# Approximate values from a learned model for possibly hypothetical materials

crystal, space group, system, functional, remark, result
glassy Ge₂₆Te₂₉S₄₅ (at.%), -, -, ML-r2SCAN with HSE06's shift, a learned potential made the glass; this method failed a lab check, estimated Tauc gap 1.2 eV
Ba4Zn4Sn3GeTe12, Pnma, -, ML-r²SCAN, -, bulk modulus 29 GPa
Th₂AlInFe₂, Imma, -, ML-HSE06, -, estimated band gap 0.0 eV
Cr4AlB4, Immm, (001) surface, ML-r²SCAN, -, surface energy 2.5 J/m2
Sr6PbZr(GaO3)6, P4/nmm, -, ML-r2SCAN+rVV10, -, estimated band gap 2.6 eV
PtGeSeS₂ (131̄) surface, C2/m, -, ML-r2SCAN+rVV10, -, ionization energy 5.9 eV
"Ba₀.₅Ca₀.₅SnO₃/SrZr₀.₅Sn₀.₅O₃ heterojunction, (001) orientation, at the in-plane lattice constant of KTaO₃", -, -, an ML model of a dielectric-dependent hybrid + spin-orbit coupling, this method failed a lab check, electron barrier from the first layer into the second 2.7 eV
YSc₂Sn₆SbTe₁₂ (111̄) surface, C2/m, -, ML-r²SCAN, -, surface energy 0.2 J/m2
"glassy MgO–Ta₂O₅–TiO₂–B₂O₃ (64.4 mol% MgO, 10.9 mol% Ta₂O₅, 20.7 mol% TiO₂, 4 mol% B₂O₃)", -, -, ML-r2SCAN with HSE06's shift, a learned potential made the glass; this method failed a lab check, estimated Tauc gap 4.5 eV
BeSi2O5, P-1, -, ML-r²SCAN, -, static dielectric constant 5.2
amorphous SiO₂–HfO₂ dielectric stack incorporating a layer of La–Sc–O with cation fractions of 50% La and 50% Sc, -, -, ML-r²SCAN, a learned potential made the glass; this method failed a lab check; the HfO2 is largely crystalline, threshold shift -0.42 V
glassy Si₀.₇₃Mg₀.₂₇O₁.₂₂N₀.₃₄, -, -, ML-r²SCAN, a learned potential made the glass, estimated gap with tail states 3.6 eV
Fm-3m HgF2(111) on P-31m CaSb2O6(10-12), -, -, ML-r2SCAN+rVV10, this method failed a lab check, work of separation 1.2 J/m²
In2Ge2TeSe6, P-1, -, ML-r2SCAN+rVV10, without LO-TO splitting, highest zone-center phonon frequency 285 cm-1
glassy Si₀.₆Y₀.₄O₁.₁₄N₀.₄₄, -, -, an ML model of a learned potential, -, density 3.8 g/cm³
ZrCu2P2, P-3m1, -, ML-r²SCAN, -, phonon-limited resistivity at 300 K 23 μΩ cm
SrMg(CO₃)₂, R3̄c, O vacancy (VO), ML-HSE06, further charges may be stable, transition level above valence band (0/-1) 5.7 eV
K₃V₅O₁₄ (010) surface, P1̄, -, ML-r²SCAN, -, surface energy 0.3 J/m2
Ba4Mg8TeS7O38, P21, interstitial O, ML-r2SCAN with HSE06 band edges, further charges may be stable, transition level above valence band (+1/0) 1.2 eV
Hg0.1875Mg0.8125S/In0.5625Al0.4375P on GaAs(001), -, -, ML-HSE06 + spin-orbit coupling, this method failed a lab check, electron barrier from the first layer into the second 0.3 eV
SrSnTe3, Pnma, (001) surface, ML-r²SCAN, -, surface energy 0.2 J/m2
AlTa/a-HfO₂, -, -, ML-r²SCAN, a learned potential made the glass; this method failed a lab check, effective work function 3.6 eV
NiTe₂/ML GaSe, -, -, ML-r2SCAN+rVV10, -, unrelaxed work of separation 0.3 J/m²
Na₃P₄S₂ (100) surface, P2₁/c, -, ML-r2SCAN+rVV10, -, ionization energy 4.7 eV
KIrHCl₆ (101) surface, P1, -, ML-r2SCAN+rVV10, -, ionization energy 6.9 eV
Er3Ru2GaSi2, R-3m, (0001) surface, "ML-BEEF-vdW, on RPBE's structures", -, adsorption energy of H by BEEF-vdW -0.6 eV
a-Ga₇₈As₂₂ (at.%), -, -, ML-r2SCAN+rVV10, a learned potential made the glass, density 5.5 g/cm³
Nb₄Pt₄Zn₃Ga (110) surface, P4̄3m, -, ML-r2SCAN+rVV10, -, work function 4.4 eV
Na₂Y₂TeSeS₂ (101̄) surface, P1̄, -, ML-r2SCAN+rVV10, -, surface energy 0.5 J/m2
a-Ga₆₈Si₁₉As₁₃ (at.%), -, -, ML-r2SCAN+D3, a learned potential made the glass, formation energy -0.5 eV/atom
HgMg₄Te₄Se, Imm2, "Mg vacancy (VMg), at the chemical potential limit most favorable to the defect", ML-r2SCAN+rVV10 with HSE06 band edges, further charges may be stable, formation energy with Fermi level in mid gap 1.5 eV
"glassy SiO₂–Al₂O₃ (91.3 mol% SiO₂, 8.7 mol% Al₂O₃)", -, -, ML-r²SCAN, a learned potential made the glass, formation energy -2.9 eV/atom